Y₄Mg₃InRh₃Au₄ (P4/mmm); ML-DFT (r2SCAN); shear elastic modulus 31.1 GPa
C₁₈H₁₅BrNO₃As (P1̄); ML-hybrid DFT (HSE06); estimated E_gap 3.84 eV